crystal & symmetry & case & method & m$_{e}$* [m0] \\
\hline
Ac$_{2}$N$_{6}$P$_{2}$Zr & #166 & - & ML-r2SCAN & 0.73 \\
O$_{5}$SiSrZr & #15 & carriers: electrons & ML-HSE06 with spin-orbit coupling where it matters, over all directions & 1.13 \\
Na9Y12UPa3Tl3Se32 & Cc & - & ML-r²SCAN+rVV10 & 6.8 \\
Rb$_{3}$Te$_{6}$UY$_{2}$ & #12 & - & ML-r²SCAN+rVV10 & 0.51 \\
AuBr$_{4}$KO$_{12}$ & #1 & - & ML-r2SCAN & 10.8 \\
Al$_{4}$S$_{7}$Sn & #31 & - & ML-r²SCAN+rVV10 & 0.93 \\
ordered Ta$_{0.25}$Nb$_{0.75}$NO & #2 & - & ML-r2SCAN & 1.14 \\
Cu6AlTa7O22 & Amm2 & - & ML-r²SCAN, without spin-orbit coupling, over all directions & 1.15 \\